Estimates, from a fitted model

For each compound: ML-estimated band gap [electron volts]; ML-estimated Debye temperature [K]; ML-estimated volume per atom V₀ [Å³]
Bi6Au3S10I 1.0, 165, 24.9
LiTa0.85Nb0.15H4NO3F 4.3, 371, 9.31
LiTlS 1.8, 160, 22.1
Na4Mg(GeTe3)2 1.6, 174, 30.1
TbSeInO2 2.2, 288, 17.54
Pr2EuSe4 1.4, 222, 26.7
CoCuGeSe4 1.0, 242, 21.2
BaSrZnSb2 0.61, 204, 33.1
Ba2Cr4H2S9 1.5, 282, 19.30
Ge0.6O2Sn0.4 4.1, 607, 10.64
CrSbSe6 0.8, 174, 25.8
RbNd4Nb3Te2O18 3.7, 346, 14.77
CsCaAs 1.6, 172, 36.1
EuBe2Sb2 0.59, 269, 22.7
K0.95Rb0.05Gd2CuS4 2.0, 268, 23.3
KAlGeO4 (R3) 6.0, 402, 15.32